| Compound | Theory | Barrier height Φ$_{Bn}$ [eV] |
|---|---|---|
| In(101)/BaO(110) interface | ML-r²SCAN+rVV10 with HSE06 band edges | 0.39 |